ML estimates for real and hypothetical materials

Calculations on Sc12Sb3As2S5 (space group C2/m) with ML-r²SCAN yield a B_0 of 84 GPa.

Calculations on TiTaSi₂P₂ (space group No. 99) with ML-r²SCAN yield a B_0 of 163 GPa.

With ML-r²SCAN, we obtain for ordered Pt₃Sn₀.₀₆₂₅Ge₀.₉₃₇₅ (space group No. 8) a B_0 of 207 GPa.

With ML-r²SCAN+rVV10, we obtain for YSc₅Al₆Ga₆Pt₁₅ (space group No. 75) a B_0 of 165 GPa.